ML-r2SCAN with HSE06 band edges predicts that interstitial S in TbInZrS5 in P-1 (in the growth that favours it most) (remark: further charges may be stable) has a formation energy (E$_{F}$ = E$_{g}$/2) of 1.0 eV.

an ML model of the study of a defect (r2SCAN, against HSE06's band edges) predicts that interstitial Zn in Ca2Ta2O7 in Fd-3m (remark: further charges may be stable) has a ΔH$_{f}$ of the defect at E$_{F}$ = E$_{VBM}$ + E$_{g}$/2 in its most favorable growth limit of 1.3 eV.

ML-r2SCAN+rVV10 with HSE06 band edges predicts that an Al-on-Mg substitution in ordered Mg$_{0.5}$Hg$_{0.5}$Se in P-4m2, tetragonal (in the growth that favours it most) (remark: further charges may be stable) has a formation energy (E$_{F}$ = E$_{g}$/2) of -0.4 eV.

ML-r2SCAN+rVV10 with HSE06 band edges gives Ni on Ga's site in In2GaF5 in C2/c (in the growth that favours it most) (remark: further charges may be stable) a formation energy (E$_{F}$ = E$_{g}$/2) of 0.7 eV.

ML-r2SCAN with HSE06 band edges gives a C-on-O substitution in IrO$_{9}$P$_{3}$ in P-1, triclinic (in the growth that favours it most) (remark: further charges may be stable) a formation energy (E$_{F}$ = E$_{g}$/2) of 5.1 eV.

ML-r2SCAN with HSE06 band edges predicts that F on O's site in Ti2ON2 in P1 (in the growth that favours it most) (remark: further charges may be stable) has a formation energy (E$_{F}$ = E$_{g}$/2) of -0.5 eV.

an ML model of the study of a defect (r2SCAN, against HSE06's band edges) gives interstitial Co in B$_{4}$C in Cm, monoclinic (remark: further charges may be stable) a ΔH$_{f}$ of the defect at E$_{F}$ = E$_{VBM}$ + E$_{g}$/2 in its most favorable growth limit of 3.7 eV.

ML-r2SCAN+rVV10 with HSE06 band edges gives a Cu-on-Zn substitution in BeTe$_{4}$Zn$_{3}$ in I-42m, tetragonal (in the growth that favours it most) (remark: further charges may be stable) a formation energy (E$_{F}$ = E$_{g}$/2) of -0.4 eV.